# Properties predicted by machine learning for materials that may not exist

[an ML model of the study of adsorption in HSE06 (starting from r²SCAN's structures)] IrGa [C2/m], (20-1) facet: S adsorption energy (HSE06) = -1.19 eV
[ML-RPBE] CoPt5Si2 [Cmmm], (221) facet: DFT-RPBE adsorption energy E_ads of N = 0.42 eV
[ML-r²SCAN+rVV10 with HSE06 band edges] WSi2 (110) contact to α-In2Se3 monolayer (octahedral In down) (remark: this method failed a lab check): electron Schottky barrier = -0.48 eV
[ML-r²SCAN+rVV10] amorphous B2O3-SiO2-MgO (molar ratio 55:23.3:21.7) (remark: a learned potential made the glass): formation energy = -2.65 eV/atom